Machine-learning estimates for materials that may not exist (not calculations)

We ran ML-DFT (r2SCAN) on amorphous SiO2/HfO2 with an oxide layer of 75% In and 25% U (remark: a learned potential made the glass; this method failed a lab check; the HfO2 is largely crystalline) and found that its Vt shift is -0.11 V. We ran ML-DFT (r2SCAN) on amorphous SiO2/HfO2 with an oxide layer of 75% W and 25% Mg (remark: a learned potential made the glass; this method failed a lab check; the HfO2 is largely crystalline) and found that its Vt shift is -0.19 V.